compound & symmetry & method & result \\
\hline
Fe2La13 & P-1 & ML-r²SCAN & C66 12.7 GPa \\
CaCuNTi & P4/nmm & ML-r²SCAN & electronic density of states at the Fermi level N(E_F) 0.474 per eV per atom \\
LuOsPd & P-42_1m & ML-r²SCAN & predicted E_g (with SOC) 0.00 eV \\
CaGa3LaOS6 & P2_1 & ML-r²SCAN & maximum energy harvesting figure of merit 0.61 GPa \\